These calculated values have been blurred a little, so none is exact.

Based on approximate r²SCAN (VASP, relaxed), the segregation energy from the bulk for C for Ge in plane 1 (site 3, with 1 Ti, 2 Ge and 1 Si as neighbours) at a contact of amorphous Ti0.33(Si,Ge)0.67 on Si0.5Ge0.5, sample 2 is estimated at about 0.6 eV.
The segregation energy from the bulk that approximate r²SCAN (VASP, relaxed, k points: 4) assigns to a-Ti0.50Si0.50/Si contact sample 1 with interstitial C in the film (site 3, neighbors: 1 Ti, 3 Si) is -0.26 eV.
We report the approximate r²SCAN (Ansatz, unrelaxed, k points: 2, spin orbit: False) segregation energy from the bulk for the Sn-for-Si substitution at plane 4, site 1 (4-fold coordinated by Si) in a-Ti0.50Si0.50-on-Si contact sample 14 as about 0.08 eV.
The entry for Al for Si in plane 2 (site 1, with 1 Ge and 3 Si as neighbours) at a contact of amorphous Ti0.62(Si,Ge)0.38 on Si0.5Ge0.5, sample 3 records the approximate HSE06+SOC segregation energy from the bulk as -0.50 eV.
Turning to the S-doped a-Ti0.50(Si,Ge)0.50/Si0.5Ge0.5 contact (wide-cell sample 3, dopant on Ge site 5 in plane 4, with 1 Ge and 3 Si neighbors), the approximate r²SCAN (Ansatz, unrelaxed) segregation energy from the bulk amounts to about -0.85 eV.
